Estimated by a model fitted to DFT

Fm-3m PtIn2(111) on R-3m KNdTe2(0001) by ML-estimated r²SCAN+rVV10 (remark: this method failed a lab check: work of separation) → work of separation 0.44 J/m²
AgMg(110) on Pd2Si(11−21) (Fe2P structure) by ML-estimated r²SCAN+rVV10 (remark: this method has passed no lab check, and failed one on pairs that react) → work of separation 2.35 J/m²
tetragonal HgCdTe2(100) [zincblende (110)] covered by cubic HfRu(110) by ML-estimated r²SCAN+rVV10 (remark: this method failed a lab check: work of separation) → work of separation 2.05 J/m²
Fm-3m TbAs(100) on Pm-3m NbO(100) by ML-estimated r²SCAN+rVV10 → work of separation 2.7 J/m²
rhombohedral Al2O3(0001) covered by orthorhombic BaCu2S2(001) by ML-estimated r²SCAN+rVV10 → work of separation 1.31 J/m²
Pnma HfSi(210) on Pna21 CdP2(100) by ML-estimated r²SCAN+rVV10 (remark: this method failed a lab check: work of separation) → work of separation 1.36 J/m²
cubic ZrO2(111) covered by monoclinic TaTe2(20-1) by ML-estimated r²SCAN+rVV10 (remark: this method failed a lab check: work of separation) → work of separation 0.4 J/m²
orthorhombic CaTiO3(001) covered by cubic PbTe(100) by ML-estimated r²SCAN+rVV10 → work of separation 0.43 J/m²
tetragonal SrHBr(001) covered by tetragonal Ta2B(001) by ML-estimated r²SCAN+rVV10 (remark: this method failed a lab check: work of separation) → work of separation 0.56 J/m²
cubic Fe4N(111) covered by hexagonal Ti2AlC(0001) by ML-estimated r²SCAN+rVV10 → work of separation 5.21 J/m²
cubic MgAg(100) covered by trigonal Ta2C(10-10) by ML-estimated r²SCAN+rVV10 → work of separation 3.08 J/m²
orthorhombic SrSn(001) covered by cubic Cu(111) by ML-estimated r²SCAN+rVV10 → work of separation 1.71 J/m²
cubic CdS(110) covered by tetragonal MoSi2(101) by ML-estimated r²SCAN+rVV10 (remark: this method failed a lab check: work of separation) → work of separation 1.45 J/m²
trigonal SrSb2O6(10-12) covered by cubic Cu3Au(100) by ML-estimated r²SCAN+rVV10 (remark: this method failed a lab check: work of separation) → work of separation 1.66 J/m²
P63/mmc MnSb(10-10) on P21/m HfTe3(001) by ML-estimated r²SCAN+rVV10 → work of separation 0.67 J/m²
rhombohedral TeO3(01-12) covered by orthorhombic SiSe2(110) by ML-estimated r²SCAN+rVV10 → work of separation 0.61 J/m²